crystal, symmetry, method, product of bulk resistivity and mean free path (ρ_0λ) along the optimal axis [×10⁻¹⁶ Ω m²]
ZrTi2Ga6N6, Cmcm, ML-DFT (r2SCAN), 18.3
Ac15Si6Ge2Te5As5, Pc, ML-DFT (r2SCAN), 94
Ni5PtTe4, Pm, ML-DFT (r2SCAN), 10.5
NbGa2Fe6, C2/m, ML-DFT (r2SCAN), 11.9
CrZrTb2N, P4/mmm, ML-DFT (r2SCAN), 19.3
PtMoTlHf2Pr, P4/mmm, ML-DFT (r2SCAN), 13.4
MgW3Cu4, Pmm2, ML-DFT (r2SCAN), 8.7
PdNbS3, P2/m, ML-r2SCAN+rVV10, 16.1
Pt3Pd6SnAl2Sc12, P4/mmm, ML-DFT (r2SCAN), 12.3
WIn4Hf2, P4/mbm, ML-DFT (r2SCAN), 17.4
Co2Ir5Pt, Pbam, ML-DFT (r2SCAN), 8.7
Be3Zr2Ba4Si3Te6, P4mm, ML-r2SCAN+rVV10, 39.8
LaNi2SnP, P4/nmm, ML-DFT (r2SCAN), 12.9
V9Mo, C2/m, ML-DFT (r2SCAN), 6.13
TaIn3Zn2, Cmmm, ML-DFT (r2SCAN), 15.6
Y3GaSn6, Cmmm, ML-DFT (r2SCAN), 15.0